Estimated by a model fitted to DFT

Compound	Method	Remark	Work of interfacial separation [J m-2]
Pm-3n Nb3Pt(111) on R-3m Sb2Te3(0001)	ML-r2SCAN+rVV10	this method failed a lab check: work of separation	2.82